Neural-network predictions for possibly hypothetical materials:

Formula & Space group & Theory & n(589 nm) \\
\hline
CsBa2Rh2F11 & I4/mmm, #139 & ML-r²SCAN+U shifted to the HSE06 gap & 1.61 \\
RbAlF5 & Imma & ML-r²SCAN shifted to the HSE06 gap & 1.46 \\
Cd2ScCl7 & P2_1, #4 & ML-r²SCAN+rVV10 shifted to the HSE06 gap & 1.87 \\
SrNTe & P2_1/c, #14 & ML-r²SCAN+rVV10 shifted to the HSE06 gap & 2.46 \\
H18C8SeSN10 & P-1 & ML-r²SCAN shifted to the HSE06 gap & 1.85 \\
KInAs2S7 & C2, #5 & ML-r²SCAN+rVV10 shifted to the HSE06 gap & 2.49 \\
La3CuO5 & P63/mmc & ML-r²SCAN+U shifted to the HSE06 gap & 2.10 \\
Na4OsPtCl8 & P-3, #147 & ML-r²SCAN+U shifted to the HSE06 gap & 1.95 \\
SrNi2S4 & P2_1/m, #11 & ML-r²SCAN shifted to the HSE06 gap & 3.58 \\
GdHf2AlO7 & Fd-3m & ML-r²SCAN shifted to the HSE06 gap & 2.01 \\
Sr5Ge2N6 & Fd-3m & ML-r²SCAN shifted to the HSE06 gap & 2.41 \\
Hg4GeS6 & Cc, #9 & ML-r²SCAN shifted to the HSE06 gap & 2.96 \\
K6Cl5F & Imm2, #44 & ML-r²SCAN+rVV10 shifted to the HSE06 gap & 1.54 \\
Ba2CdTe4 & Pnma, #62 & ML-r²SCAN+rVV10 shifted to the HSE06 gap & 3.40 \\
GdRhI6 & Cm, #8 & ML-r²SCAN+rVV10 shifted to the HSE06 gap & 2.80 \\
Rb3CeAc2Se6 & C2/m, #12 & ML-r²SCAN+rVV10 shifted to the HSE06 gap & 2.05 \\
TlNO(SO4) & P21/c & ML-r²SCAN shifted to the HSE06 gap & 1.79 \\
Rb2CoBr4 & Pnma, #62 & ML-r²SCAN+U+rVV10 shifted to the HSE06 gap & 1.75 \\
PbAgCuF6 & P-1, #2 & ML-r²SCAN shifted to the HSE06 gap & 1.82 \\
C12H12O3SeW & P-1, #2 & ML-r²SCAN+rVV10 shifted to the HSE06 gap & 2.11 \\
C6H12Cl4N2O2Bi & P-1, #2 & ML-r²SCAN+rVV10 shifted to the HSE06 gap & 1.82 \\
Na6AcYSi4O14 & Imm2, #44 & ML-r²SCAN shifted to the HSE06 gap & 1.63 \\
NiFe2Cl8 & C2/m, #12 & ML-r²SCAN+U shifted to the HSE06 gap & 1.98 \\
Sr3GeTi2O9 & P-3m1 & ML-r²SCAN shifted to the HSE06 gap & 2.18 \\